# Machine-learning estimates (not first-principles results)

We ran an ML model of a dielectric-dependent hybrid+SOC on β-AlIn0.25Ga0.75O3/β-Ga2O3 on β-Ga2O3(−201) (remark: this method failed a lab check) and found that its hole barrier from the first layer into the second is -0.05 eV.
When the Pb0.5Ba0.5ZrO3/BiInO3 heterojunction (substrate: Ba0.5Ca0.5Hf0.75Ge0.25O3(001)) is calculated with an ML model of a dielectric-dependent hybrid+SOC (remark: this method failed a lab check), the hole barrier from the first layer into the second is -0.18 eV.
When the LaLu0.5Al0.5O3/Ba0.5Pb0.5Hf0.75Ti0.25O3 heterojunction (substrate: SrTiO3(001)) is calculated with an ML model of a dielectric-dependent hybrid+SOC (remark: this method failed a lab check), the hole barrier from the first layer into the second is -0.39 eV.
We ran an ML model of a dielectric-dependent hybrid+SOC on the β-Ga2O3/β-In0.5Al1.5O3 heterojunction (substrate: β-Al0.5In0.25Ga1.25O3(001)) (remark: this method failed a lab check) and found that its hole barrier from the first layer into the second is 0.29 eV.
We ran an ML model of a dielectric-dependent hybrid+SOC on the NaSbO3/CaTiO3 heterojunction (substrate: SrTiO3(001)) (remark: this method failed a lab check) and found that its hole barrier from the first layer into the second is -0.93 eV.
When the PbZrO3/Bi0.5La0.5InO3 heterojunction (substrate: SrZrO3(001)) is calculated with an ML model of a dielectric-dependent hybrid+SOC (remark: this method failed a lab check), the hole barrier from the first layer into the second is 0.19 eV.
When the SrTi0.5Sn0.5O3/Sr0.5Pb0.5Zr0.25Sn0.75O3 heterojunction (substrate: KTaO3(001)) is calculated with an ML model of a dielectric-dependent hybrid+SOC (remark: this method failed a lab check), the hole barrier from the first layer into the second is -0.84 eV.
We ran an ML model of a dielectric-dependent hybrid+SOC on the Pb0.5Ca0.5TiO3/PbTiO3 heterojunction (substrate: KTa0.25Nb0.75O3(001)) (remark: this method failed a lab check) and found that its hole barrier from the first layer into the second is 0.06 eV.
When β-AlIn0.25Ga0.75O3/β-Al0.25In0.25Ga1.5O3 on β-Al0.75Ga1.25O3(−201) is calculated with an ML model of a dielectric-dependent hybrid+SOC (remark: this method failed a lab check), the hole barrier from the first layer into the second is -0.18 eV.
We ran an ML model of a dielectric-dependent hybrid+SOC on the YInO3/AgTaO3 heterojunction (substrate: BaTiO3(001)) (remark: this method failed a lab check) and found that its hole barrier from the first layer into the second is -0.48 eV.
When the SrTi0.75Zr0.25O3/AgNbO3 heterojunction (substrate: BaHf0.75Ti0.25O3(001)) is calculated with an ML model of a dielectric-dependent hybrid+SOC (remark: this method failed a lab check), the hole barrier from the first layer into the second is -0.56 eV.
We ran an ML model of a dielectric-dependent hybrid+SOC on the Bi0.5Y0.5LuO3/BaSn0.25Hf0.75O3 heterojunction (substrate: SrZrO3(001)) (remark: this method failed a lab check) and found that its hole barrier from the first layer into the second is 1.43 eV.
We ran an ML model of a dielectric-dependent hybrid+SOC on the Sr0.5Ba0.5HfO3/BiScO3 heterojunction (substrate: La0.5Bi0.5In0.5Y0.5O3(001)) (remark: this method failed a lab check) and found that its hole barrier from the first layer into the second is -1.12 eV.
When the KNb0.75Ta0.25O3/Ca0.5Pb0.5Hf0.5Ge0.5O3 heterojunction (substrate: SrTiO3(001)) is calculated with an ML model of a dielectric-dependent hybrid+SOC (remark: this method failed a lab check), the hole barrier from the first layer into the second is -1.17 eV.
When the SrTi0.5Hf0.5O3/Pb0.5Sr0.5HfO3 heterojunction (substrate: PbHfO3(001)) is calculated with an ML model of a dielectric-dependent hybrid+SOC (remark: this method failed a lab check), the hole barrier from the first layer into the second is -0.84 eV.
We ran an ML model of a dielectric-dependent hybrid+SOC on the LaLuO3/SrHfO3 heterojunction (substrate: LaScO3(001)) (remark: this method failed a lab check) and found that its hole barrier from the first layer into the second is 0.91 eV.